None of the values below was calculated or measured; each is a machine-learned estimate of what the named method would yield. Some random noise has been added.

For reference, the ML-estimated r2SCAN relaxed adhesion energy (work per area to split the interface, minimized over which surface keeps the impurity) for the Tl(0001)-on-delafossite-type PtCoO2(11-20) interface carrying 0.38 ML of S (remark: not checked against measurements) is 1.1 J/m2.
System: Cu(111)/ε-TaN-type TaN(11-20) with S at a dose of 7.7e14 cm^-2 between film and substrate (remark: not checked against measurements); functional: ML-estimated r2SCAN; relaxed work of adhesion: 0.1 J/m2.
In the case of the first-neighbour pair formed by one Ni atom in an interstitial position and Ag substituting for Ce in CeO2 (Fm-3m), the defect binding energy (pair and separate parts all uncharged, positive means bound) from ML-estimated HSE06 is 4.8 eV.
The short answer is that the ML-estimated HSE06 interstitial detachment energy (cost of moving the added interstitial far from the cluster, all species neutral) for a dopant-vacancy complex of composition GaV in silicon with an interstitial H atom attached is 2.6 eV.
